Estimates, from a fitted model

Columns: ML-estimated average atomic volume [Å³ per atom]; ML-estimated thermal conductivity [W/(m K)]; ML-estimated Debye temperature θ_D [K]; ML-estimated melting point [kelvin]; ML-estimated compression modulus [GPa]
Hf₃SiO is 16.0, 13, 330, 2400, 178
BeVF6 is 12.4, 2.9, 370, 810, 15.1
Ho₁₅W₄SeS₄ is 24, 1.2, 220, 1700, 81
Mo₀.₉₅W₀.₀₅N₂ is 10.5, 34, 590, 1800, 264
Nb3Al3C5 is 11.4, 25, 690, 2500, 216
CaH is 17.6, 64, 430, 1100, 37.0
YbY₁₃ is 34, 6.4, 220, 1500, 39.6
Ia-3d Ca3Fe2Si2.88Ge0.12O12 is 11.0, 7.3, 720, 1800, 156
ReC₅ClO₅ is 17.7, 4.1, 210, 660, 14.0
Al₂Cu₀.₃₆Zn₀.₆₄O₄ is 9.5, 6.5, 700, 2000, 201
tetragonal EuMn₀.₉₆Mg₀.₀₄AsF (P4/nmm, no. 129) is 19.4, 3.4, 270, 1600, 60
Li2H3C6Cl3O7 is 12.9, 2.0, 280, 440, 13.2
TbTi₃Te₁₆ is 30, 3.7, 170, 1100, 34.6
YAlP is 21, 21, 380, 1800, 80
Rb3YC2O5 is 18.1, 1.3, 270, 1100, 39.3
Li2Ni is 13.7, 72, 350, 760, 40.3
Hf11Ca2Re6 is 20, 16, 240, 2200, 131
Na2H14Sr4I4O9 is 15.5, 1.1, 240, 800, 25.9
SrRhSi₄O₁₀ is 13.6, 2.5, 450, 1600, 85
orthorhombic Ba₃Na₆Nb₂S₁₁ (Pmma, no. 51) is 25, 0.9, 240, 1300, 31.4
LaFeGe is 21, 2.7, 250, 1500, 68
Cs₂WC₂S₅O₄ is 23, 1.1, 170, 680, 14.6
Ce₃Ga₂Te₂ is 28, 1.5, 210, 1800, 59
TmCoMo₂O₈ is 13.1, 2.4, 360, 1500, 101
RbCrGe₂O₆ is 13.6, 2.9, 430, 1600, 92
Fe2P4Mn3O16 is 11.5, 3.6, 530, 1300, 107
Ti₀.₂₅Cr₀.₇₅ is 13.2, 44, 540, 1900, 184
Cr₀.₇₈Al₀.₂₂PdO₂ is 10.8, 58, 470, 1900, 193
Sr₀.₉₄Ba₀.₀₆CaC₂O₆ is 12.5, 1.5, 430, 1400, 69
Ce₀.₇Pr₀.₃Zn₀.₆P₂ is 21, 1.7, 330, 1600, 83
Na2MgH4S2O10 is 10.2, 1.6, 470, 780, 40.9
orthorhombic TbGaS₃ (Pna2₁, no. 33) is 22, 1.4, 290, 1400, 66